Machine-learning estimates, not calculations

Formula & Method & Remark & Work of separation [J/m²] \\
\hline
cubic Ti3InN(111) on orthorhombic Ag2SO4(001) & surrogate r2SCAN+rVV10 & this method failed a lab check: work of separation & 2.73 \\
orthorhombic SrCaSn(001) on rhombohedral CaCO3(0001) & surrogate r2SCAN+rVV10 & - & 1.19 \\
hexagonal LiPd(10-10) on cubic BaMoO3(100) & surrogate r2SCAN+rVV10 & - & 2.06 \\
Pm-3m HoMg(100) on P63/m Si3N4(10-10) & surrogate r2SCAN+rVV10 & this method failed a lab check: work of separation & 3.45 \\
trigonal BaZnO2(01-12) on cubic LiZnP(110) & surrogate r2SCAN+rVV10 & - & 1.19 \\
tetragonal HfH2(101) on orthorhombic Bi2MoO6(100) & surrogate r2SCAN+rVV10 & this method failed a lab check: work of separation & 1.43 \\
cubic RuAl(110) on cubic Ca(110) & surrogate r2SCAN+rVV10 & - & 2.17 \\
hexagonal Ti5Si3(10-10) on cubic CdS(110) & surrogate r2SCAN+rVV10 & this method failed a lab check: work of separation & 2.51 \\
hexagonal ZrNi3(10-11) on monoclinic Ni3Sn4(100) & surrogate r2SCAN+rVV10 & - & 3.68 \\
I4/mcm W5Si3(101) on P42/mnm MoO2(100) & surrogate r2SCAN+rVV10 & - & 2.71 \\
Pm-3m ScRh3(110) on Fd-3m MgAl2O4(100) & surrogate r2SCAN+rVV10 & this method failed a lab check: work of separation & 2.54 \\
Ru(0001) in contact with polar orthorhombic hafnia-structured ZrO2(210) & surrogate r2SCAN+rVV10 & this method failed a lab check: a work of adhesion's change between two substrates & 1.37 \\
orthorhombic Ru5Si3(110) on rhombohedral IrF3(01-12) & surrogate r2SCAN+rVV10 & this method failed a lab check: work of separation & 1.95 \\
Ibam V6Si5(110) on Fd-3m Si(110) & surrogate r2SCAN+rVV10 & this method failed a lab check: work of separation & 3.13 \\
monoclinic BaBiO3(111) on cubic InP(110) & surrogate r2SCAN+rVV10 & - & 1.86 \\
cubic TbMg(100) on orthorhombic ZrPtGe(001) & surrogate r2SCAN+rVV10 & - & 3.24 \\